Machine-learning estimates, not calculations

We ran ML-predicted HSE on the complex formed by manganese in an interstitial position and vanadium in an interstitial position in c-Si and found that its binding energy of the complex ((Mnᵢ–vanadiumᵢ) (q = 0) formed from Mnᵢ (q = 0) + vanadiumᵢ (q = 0), energy cost of separating the pair) is 1.29 eV.
When Si occupying one Hf site as a nearest neighbour of an extra Mn atom between lattice sites in monoclinic HfO2 is calculated with estimated HSE06 (remark: shallow levels aren't counted), the location of ε(+5/+4) above the valence band edge is 0.54 eV.
We ran surrogate HSE06 on Sb occupying one Hf site adjacent to substitutional Ga on the Hf site in HfZrO4 (Pc) (an ordered alloy) and found that its binding energy (attraction positive) for Ga_Hf(-3) + Sb_Hf(-1) → Ga_Hf–Sb_Hf(-4) is -0.04 eV.
We ran estimated HSE06 on the 0 state of the As interstitial in SiC (F-43m) (3C) and found that its diffusion barrier is 1.74 eV.
When F occupying one O site next to the Cd-on-Zr substitution in monoclinic ZrO2 (P21/c) is calculated with ML-estimated HSE06, the binding energy of the +1 complex is 0.43 eV.
When the first-neighbour pair formed by substitutional W on the Ga site and the Ga interstitial in wurtzite GaN (P63mc) is calculated with ML-estimated HSE06 (remark: shallow levels aren't counted), the energy of the +2/+1 transition below the conduction band bottom is 1.07 eV.
We ran surrogate HSE06 on the Al_In-C_In complex in bixbyite In2O3 (Ia-3) (remark: shallow levels aren't counted) and found that its ε(+2/+1) above the valence band maximum is 0.69 eV.
We ran ML-predicted HSE06 on Sn at a site normally held by Ca next to substitutional Ni on the Ca site in fluorite CaF2 (remark: shallow levels aren't counted) and found that its location of ε(+2/0) above the valence band edge is 5.09 eV.